# Learned estimates of DFT results for real and hypothetical materials

Task: estimate the ML-r2SCAN+rVV10 result for silver (001) on top of spinel-structured zinc gallate (001) (remark: this method failed a lab check).
Answer: ideal work of separation 1.0 J m⁻²

Q: What does ML-DFT-r2SCAN give for Zr2Cu2Ge11P11 (space group C2221)?
A: The predicted bandgap is 0.0 eV.

Task: estimate the ML-DFT-HSE06 result for Nd$_2$GeBr$_2$ (space group P$\bar{3}$m1, trigonal) (remark: 4f levels left out).
Answer: predicted bandgap 0.5 eV

Q: What does ML-r2SCAN+rVV10 give for the (210) La$_6$Sn$_2$N surface (space group Fm$\bar{3}$m, cubic)?
A: The E$_{vac}$ − E$_F$ is 2.9 eV.

Q: What does ML-DFT-r2SCAN give for a neutral vacancy on the Cu sublattice in monoclinic LaCu$_6$ (Cu-rich regime)?
A: The E$_{form}$ is 0.7 eV.

Q: What does ML-DFT-r2SCAN give for gallium phosphide (001) contacted by pentatantalum trisilicide?
A: The energy per unit interface area is 1.3 J m⁻².

Task: estimate the ML-r2SCAN+rVV10 with HSE06 band edges result for Pm-3m SrTiO3(100) on P63/m Si3N4(10-10).
Answer: band offset VBM(SrTiO$_3$) − VBM(Si$_3$N$_4$) -1.2 eV

Task: estimate the ML-DD-RSH-CAM with spin-orbit coupling result for CuBe$_2$AlS$_4$ (space group C2, monoclinic).
Answer: predicted bandgap 4.2 eV

Task: estimate the ML-r2SCAN with HSE06's shift result for amorphous Co55Mg16Ti15Hf14 oxide (remark: a learned potential made the glass; this method failed a lab check).
Answer: predicted optical gap E$_{opt}$ from Tauc extrapolation 4.0 eV

Task: estimate the ML-DFT-HSE06 result for Ca on Cu's site in CaGdCuSe2S (space group Cmcm) (remark: further charges may be stable).
Answer: (0/-) thermodynamic transition level above the valence band edge 2.1 eV

Q: What does ML-r2SCAN and HSE06 give for Na$_3$Gd(CO$_3$)$_3$ (space group Ama2, orthorhombic)?
A: The static relative permittivity is 7.

Task: estimate the ML-DFT-r2SCAN result for Rb$_4$Na$_2$C$_3$O$_9$ (space group P1, triclinic).
Answer: electronic part of the relative permittivity (ε$_{el}$) 2.3